Learned estimates of DFT results for materials that may not exist (not calculations)

amorphous Ge₀.₂₉Te₀.₂₇Sb₀.₂₄S₀.₂ by ML-r2SCAN with HSE06's shift (remark: a learned potential made the glass; this method failed a lab check) -> estimated E_Tauc 0.5 eV